Predictions of a model fitted to DFT for possibly hypothetical materials.

With ML-r2SCAN+rVV10 shifted to the HSE06 gap, we obtain for LaHI2 (P63/mmc) an Abbe value of 18.0. Calculations on Pb2BrF3 (C2/m) with ML-DFT-r2SCAN yield an estimated lowest direct bandgap of 4.01 eV.